Output of a DFT surrogate for real and hypothetical materials (not calculations):

crystal, space group, system, functional, remark, result
orthorhombic Ca6Mn9Si6Ge5, Cmmm, -, ML-r2SCAN, -, estimated VBM–CBM gap 0.00 eV
tetragonal Zr5Ge2Sb, I4/mcm, -, ML-r²SCAN+rVV10, -, ΔHf -0.87 eV per atom
tetragonal Hf3Si2(001) slab, P4/mbm, -, ML-r2SCAN, -, electron work function 3.89 eV
orthorhombic NaInAs4, Pnma, -, ML-r²SCAN+rVV10, -, ΔHf -0.27 eV per atom
NbCrN/4H-SiC(000-1) interface, -, -, ML-r2SCAN, -, specific interfacial energy 0.49 J/m^2
InSbO4, P21/c, -, ML-r²SCAN+rVV10, -, ΔHf -1.79 eV per atom
Ba2Mn(SO4)2, C2/c, (100) surface, ML-r²SCAN+U+rVV10, -, ionization potential (IP) 5.06 eV
rhombohedral Gd5Ga3Cl12, R-3c, -, ML-r²SCAN+rVV10, without LO-TO splitting, highest-frequency Γ mode without LO–TO splitting 279 cm-1
ZrS3 monolayer/NiTe2, -, -, ML-r²SCAN+rVV10 with HSE06 band edges, this method failed a lab check, n-type Schottky barrier height 0.19 eV
"Ti2N/Si(001) interface, with Se segregation", -, -, ML-r2SCAN, -, specific interfacial energy 0.97 J/m^2
Ta5Ge3B, P63/mcm, -, ML-HSE06, -, estimated VBM–CBM gap 0.00 eV
VPt/Si(001) interface, -, -, ML-r2SCAN, -, specific interfacial energy 0.26 J/m^2